Estimates, from a fitted model

# ML-estimated elastic modulus [GPa]; ML-estimated volume per atom [Å³]; ML-estimated Debye temperature [kelvins]
tetragonal DyNbSi (P4/nmm, No. 129) is 141 20.2 306
Sc3CrO6 is 239 11.11 668
LaFeSi2Ni2B2 is 222 13.02 513
W0.8O0.2 is 318 13.92 302
Ir₂N is 292 12.02 321
Y₂Zr₃C₂N₃ is 354 13.40 601
ZrTl₂Sn₂ is 79 24.6 181
TiNbZrHfMoC₅ is 439 11.56 650